Ac6Zn2O6Te2Se3 in I-4m2 | ML-HSEsol | predicted energy gap 2.4 eV
ThAuNaO3 in Cmcm | ML-HSE06 | predicted energy gap 3.6 eV
WSc2CoN5 in Cm | ML-HSE06 | predicted energy gap 1.4 eV
Cs2ReBr4I2 in C2/m | ML-HSE06 | predicted energy gap 2.5 eV
Li5NbO5 in F222 | ML-HSE06 | predicted energy gap 5.1 eV
SrZn3Ga2Si2O10F2 in C2 | ML-HSE06 | predicted energy gap 4.9 eV
Mo9O23F8 in Pc | ML-HSE06 | predicted energy gap 3.2 eV
Ni2GaSr3BaO10 in P4/n | ML-HSE06 | predicted energy gap 0.0 eV
Pt4NbMg3 in P4/mmm | ML-HSE06 | predicted energy gap 0.0 eV
C24H20BCs in I-42m | ML-HSE06 | predicted energy gap 4.9 eV
RbTlTe in Pnma | ML-G0W0 with spin-orbit coupling | predicted energy gap 1.9 eV
MnTi6CaLi4O16 in P31c | ML-HSE06 | predicted energy gap 2.8 eV